Surrogate-model predictions for materials that may not exist (not first-principles results):

ML-r2SCAN+rVV10 gives amorphous B47Si40Ge13 oxide (remark: a learned potential made the glass) an average cation coordination of 3.51. ML-r2SCAN+rVV10 gives melt-quenched amorphous LaHfON (39.3 at.% La, 5.4 at.% Hf, 26.6 at.% O and 28.8 at.% N) (remark: a learned potential made the glass) an average cation coordination of 5.43. ML-r2SCAN+rVV10 predicts that melt-quenched amorphous HfScZrON (23.4 at.% Hf, 9 at.% Sc, 6.6 at.% Zr, 36 at.% O and 25 at.% N) (remark: a learned potential made the glass) has an average cation coordination of 5.86. ML-r2SCAN+rVV10 gives melt-quenched amorphous SiBaON (34.9 at.% Si, 6.6 at.% Ba, 22.8 at.% O and 35.7 at.% N) (remark: a learned potential made the glass) an average cation coordination of 4.58. ML-r2SCAN+rVV10 predicts that melt-quenched amorphous zirconium strontium hafnium oxide (Zr₀.₆₄Sr₀.₂Hf₀.₁₆O₁.₈) (remark: a learned potential made the glass) has an average cation coordination of 6.47. ML-r2SCAN+rVV10 predicts that melt-quenched amorphous indium titanium oxide (In₀.₆₉Ti₀.₃₁O₁.₆₅₅) (remark: a learned potential made the glass) has an average cation coordination of 5.68. ML-r2SCAN+rVV10 predicts that melt-quenched amorphous zirconium tantalum silicon oxide (Zr₀.₅₅Ta₀.₃₇Si₀.₀₈O₂.₁₈₅) (remark: a learned potential made the glass) has an average cation coordination of 6.02. ML-r2SCAN+rVV10 gives melt-quenched amorphous MgSiLaAlON (17.7 at.% Mg, 12.1 at.% Si, 11.2 at.% La, 5.6 at.% Al, 26.8 at.% O and 26.8 at.% N) (remark: a learned potential made the glass) an average cation coordination of 4.77. ML-r2SCAN+rVV10 predicts that melt-quenched amorphous SiZrON (29.2 at.% Si, 4.8 at.% Zr, 62 at.% O and 4 at.% N) (remark: a learned potential made the glass) has an average cation coordination of 4.15. ML-r2SCAN+rVV10 gives melt-quenched amorphous silicon gallium zinc aluminum oxide (Si₀.₄₉Ga₀.₃₆Zn₀.₀₉Al₀.₀₆O₁.₇) (remark: a learned potential made the glass) an average cation coordination of 4.14. ML-r2SCAN+rVV10 gives melt-quenched amorphous bismuth germanium oxide (Bi₀.₉₂Ge₀.₀₈O₁.₅₄) (remark: a learned potential made the glass) an average cation coordination of 4.95. ML-r2SCAN+rVV10 gives amorphous Si68In19La13 oxide (remark: a learned potential made the glass) an average cation coordination of 4.61.